Machine-learning estimates (not first-principles results).

We ran ML-r²SCAN on a-Si-P (18 at.% P, balance Si) (remark: a learned potential made the glass; the modulus is about 15% above a fully relaxed glass's) and found that its tensile modulus is 91 GPa.
We ran ML-r²SCAN+rVV10 on a-As-Se-Sb (20 at.% Se and 13 at.% Sb, balance As) (remark: a learned potential made the glass) and found that its tensile modulus is 25.7 GPa.
When a-YTaON (30.7 at.% Y, 9.7 at.% Ta, 38.1 at.% O and 21.5 at.% N) is calculated with ML-r²SCAN+rVV10 (remark: a learned potential made the glass), the tensile modulus is 113 GPa.
We ran ML-r²SCAN+rVV10 on a-Te-Sb-As (17 at.% Sb and 9 at.% As, balance Te) (remark: a learned potential made the glass) and found that its tensile modulus is 20.3 GPa.
When Ir-Ni amorphous alloy (31 at.% Ni, balance Ir) is calculated with ML-r²SCAN (remark: a learned potential made the glass; the modulus is about 15% above a fully relaxed glass's), the tensile modulus is 171 GPa.
We ran ML-r²SCAN+rVV10 on a-AlSiON (38.6 at.% Al, 3.8 at.% Si, 41.4 at.% O and 16.1 at.% N) (remark: a learned potential made the glass) and found that its tensile modulus is 181 GPa.
We ran ML-r²SCAN+rVV10 on a-Si₀.₄C₀.₃N₀.₃:H (50 at.% H, ρ = 2.072 g/cm³) (remark: a learned potential made the glass) and found that its tensile modulus is 95 GPa.
When a-BaSiInON (23 at.% Ba, 15.2 at.% Si, 5.2 at.% In, 47.6 at.% O and 9.1 at.% N) is calculated with ML-r²SCAN+rVV10 (remark: a learned potential made the glass), the tensile modulus is 57 GPa.